Estimates for ideal, clean interfaces

With ML-estimated r2SCAN+rVV10, we obtain for a film of zirconium digermanide (021) on Ti$_{8}$Se$_{3}$ (001) an interfacial work of separation of 2.5 J m⁻².

Calculations on a film of Cu$_{3}$Sn (021) on BiTi$_{8}$O$_{7}$ (010) with ML-estimated r2SCAN+rVV10 yield an interfacial work of separation of 1.5 J m⁻².

With ML-estimated r2SCAN+rVV10, we obtain for a film of ZrRh$_{3}$ (110) on PtSn$_{2}$ (111) an interfacial work of separation of 3.3 J m⁻².

Calculations on a film of SrAs (10-10) on cubic germanium telluride (110) with ML-estimated r2SCAN+rVV10 yield an interfacial work of separation of 1 J m⁻².

Calculations on nickel monoaluminide (110) deposited on Zr-terminated orthorhombic perovskite-structured strontium zirconate (101) with ML-estimated r2SCAN+rVV10 (remark: this method failed a lab check: a work of adhesion's change between two substrates) yield an interfacial work of separation of 1.4 J m⁻².

With ML-estimated r2SCAN+rVV10, we obtain for Pm-3m ScPt(110) on P63/mmc CuS(0001) an interfacial work of separation of 2.3 J m⁻².

Calculations on a film of potassium arsenide (10-10) on Ag$_{2}$BaS$_{2}$ (0001) with ML-estimated r2SCAN+rVV10 yield an interfacial work of separation of 0.9 J m⁻².

Calculations on Cmcm ScGe(001) on Fm-3m PbSe(110) with ML-estimated r2SCAN+rVV10 (remark: this method failed a lab check: work of separation) yield an interfacial work of separation of 1 J m⁻².

With ML-estimated r2SCAN+rVV10, we obtain for a film of nickel arsenide (10-10) on CuAl (11-2) an interfacial work of separation of 2 J m⁻².

With ML-estimated r2SCAN+rVV10, we obtain for a film of ThNi$_{2}$ (10-10) on strontium fluoride (110) (remark: this method failed a lab check: work of separation) an interfacial work of separation of 1.1 J m⁻².

With ML-estimated r2SCAN+rVV10, we obtain for I4/mcm Nb5Si3(100) on Fd-3m TiW(100) [bcc (100)] an interfacial work of separation of 4.1 J m⁻².

Calculations on a film of titanium monoselenide (10-10) on cadmium oxide (100) with ML-estimated r2SCAN+rVV10 (remark: this method failed a lab check: work of separation) yield an interfacial work of separation of 0.5 J m⁻².